{"compound": "Au3Zn11", "space_group": "Immm", "method": "ML-DFT (r2SCAN)", "ω_p [eV]": 6.7}
{"compound": "SrNiCuSi", "space_group": "R3m", "method": "ML-DFT (r2SCAN)", "ω_p [eV]": 5.1}
{"compound": "CuPt9Al2", "space_group": "P4/mmm", "method": "ML-DFT (r2SCAN)", "ω_p [eV]": 4.9}
{"compound": "BaCaMg2Au4", "space_group": "R-3m", "method": "ML-DFT (r2SCAN)", "ω_p [eV]": 4.7}
{"compound": "Ti2CrFePt2Ga2", "space_group": "Pc", "method": "ML-DFT (r2SCAN)", "ω_p [eV]": 2.0}
{"compound": "Ni3N", "space_group": "Pm-3m", "method": "ML-DFT (r2SCAN)", "ω_p [eV]": 3.7}
{"compound": "TiRe2S", "space_group": "Fm-3m", "method": "an ML model of the bands' velocities (r2SCAN, with PBEsol's spin-orbit correction)", "r2SCAN plasma frequency [eV]": 2.8}
{"compound": "LaRuRhIn2", "space_group": "P3m1", "method": "ML-DFT (r2SCAN)", "ω_p [eV]": 3.3}
{"compound": "Pd4AgSn", "space_group": "P4/nmm", "method": "ML-DFT (r2SCAN)", "ω_p [eV]": 5.5}
{"compound": "SrHf2Ni3", "space_group": "P4/mmm", "method": "ML-DFT (r2SCAN)", "ω_p [eV]": 4.1}
{"compound": "Lu15Co16Ni17", "space_group": "F-43m", "method": "ML-DFT (r2SCAN)", "ω_p [eV]": 2.1}
{"compound": "Ca2Sc3Ir2", "space_group": "C2/m", "method": "ML-DFT (r2SCAN)", "ω_p [eV]": 2.3}
{"compound": "La3Hf2MoN7", "space_group": "Cmm2", "method": "ML-DFT (r2SCAN)", "ω_p [eV]": 1.4}
{"compound": "BaMnGaP", "space_group": "P4/nmm", "method": "ML-r2SCAN+rVV10", "ω_p [eV]": 3.5}
{"compound": "La8GaFePt2", "space_group": "P2/m", "method": "ML-DFT (r2SCAN)", "ω_p [eV]": 2.0}
{"compound": "CaSiZn", "space_group": "P-62m", "method": "ML-DFT (r2SCAN)", "ω_p [eV]": 1.6}
{"compound": "SnCd3", "space_group": "Cmcm", "method": "ML-DFT (r2SCAN)", "ω_p [eV]": 6.8}
{"compound": "Zr4MnRh3", "space_group": "Pm", "method": "ML-DFT (r2SCAN)", "ω_p [eV]": 2.4}
{"compound": "MoRe", "space_group": "P42/mmc", "method": "ML-DFT (r2SCAN)", "ω_p [eV]": 6.4}
{"compound": "BaCa2Ir", "space_group": "Cmcm", "method": "ML-r2SCAN+rVV10", "ω_p [eV]": 2.5}
{"compound": "Fe5Co6Rh", "space_group": "Cmmm", "method": "ML-DFT (r2SCAN)", "ω_p [eV]": 5.8}
{"compound": "Pb3AuI2", "space_group": "C2/m", "method": "ML-r2SCAN+rVV10", "ω_p [eV]": 2.1}
{"compound": "Hf6GeRu5", "space_group": "Immm", "method": "ML-DFT (r2SCAN)", "ω_p [eV]": 2.7}
{"compound": "Cs2HgInI6", "space_group": "Fm-3m", "method": "ML-r2SCAN+rVV10, from the Fermi surface", "⟨ħω_p⟩ [eV]": 2.5}
{"compound": "Sc2C", "space_group": "P-3m1", "method": "ML-DFT (r2SCAN)", "ω_p [eV]": 2.2}
{"compound": "Sc2RhMg5", "space_group": "Cmcm", "method": "ML-DFT (r2SCAN)", "ω_p [eV]": 3.5}
{"compound": "Fe6Cu18Pd3Pt12Au", "space_group": "P4mm", "method": "ML-DFT (r2SCAN)", "ω_p [eV]": 4.8}
{"compound": "Hf6Be2Pd3W", "space_group": "Imma", "method": "ML-DFT (r2SCAN)", "ω_p [eV]": 3.0}
{"compound": "Tm4Al3InFe4", "space_group": "R3", "method": "ML-DFT (r2SCAN)", "ω_p [eV]": 1.7}
{"compound": "Y2Ir2Sn", "space_group": "C2/c", "method": "ML-r2SCAN+rVV10", "ω_p [eV]": 2.6}
{"compound": "Sr2Ca4VGe3", "space_group": "P-4m2", "method": "ML-DFT (r2SCAN)", "ω_p [eV]": 1.3}
{"compound": "Na2Co6W9C2", "space_group": "P-3", "method": "ML-r2SCAN, from the Fermi surface", "⟨ħω_p⟩ [eV]": 2.0}